{"compound": "ScNi₂SbS₆", "space_group": "R3, No. 146", "method": "ML-r2SCAN", "plasma frequency [eV]": 0.75}
{"compound": "Ti₂CrCo₄N₅", "space_group": "Im3̄m, No. 229", "method": "ML-r2SCAN", "formation energy [eV per atom]": -0.62}
{"compound": "KNpS₂F", "space_group": "P2₁/m, No. 11", "method": "ML-r²SCAN+rVV10", "formation energy [eV per atom]": -2.37}
{"compound": "La₂Mg₃Ga₂", "space_group": "C2/m, No. 12", "method": "ML-r2SCAN", "plasma frequency [eV]": 3.12}
{"compound": "amorphous Ge15Si8Se70Te7", "method": "ML-r²SCAN+rVV10", "remark": "a learned potential made the glass", "formation energy [eV/atom]": -0.16}
{"compound": "DyAsS", "space_group": "Pnma, No. 62", "method": "ML-r2SCAN", "shear modulus [GPa]": 60}
{"compound": "a-ZrO₂ with a Mn₃W overlayer, with 2 interfacial O atoms per nm²", "method": "ML-r2SCAN", "remark": "a learned potential made the glass", "unrelaxed work of separation [J/m²]": 3.08}
{"compound": "NaLi₂CrO₄", "space_group": "I4̄2m, No. 121", "system": "praseodymium substituting for lithium (Pr_Li)", "method": "ML-HSE06", "remark": "further charges may be stable; 4f levels left out", "transition level above valence band (0/-1) [eV]": 2.50}
{"compound": "a-HfSiO₄ with a crystalline Ta₃NbN₄ overlayer", "method": "ML-r2SCAN", "remark": "a learned potential made the glass; this method failed a lab check", "effective work function [eV]": 5.05}
{"compound": "NaPaPdO₄", "space_group": "Imma, No. 74", "method": "ML-r²SCAN+U", "estimated band gap [eV]": 1.34}
{"compound": "Sr2ScNbO6", "space_group": "P21/c", "method": "ML-r²SCAN, quasi-harmonic to first order", "mean linear thermal expansion at 300 K by r2SCAN [10⁻⁶/K]": 8.3}
{"compound": "Y₄Ag₃In₂", "space_group": "C2/m, No. 12", "system": "(401̄) face", "method": "ML-r2SCAN", "work function [eV]": 3.49}
{"compound": "Sr2TiOF6", "space_group": "Cc", "system": "Sr vacancy", "method": "ML-DD-RSH-CAM", "remark": "further charges may be stable", "transition level above valence band (+1/0) [eV]": 3.05}
{"compound": "Na(110) coating on Ti-ended Ti₃SiC₂(0001)", "method": "ML-r²SCAN+rVV10", "remark": "this method failed a lab check", "work of separation [J/m²]": 1.41}
{"compound": "Hf₂RhC", "space_group": "Fm3̄m, No. 225", "system": "(111) face", "method": "ML-PBEsol", "work function [eV]": 4.09}
{"compound": "glassy Nb₆₅Al₃₅ (at.%)", "method": "ML-r2SCAN", "remark": "a learned potential made the glass", "density [g/cm³]": 6.61}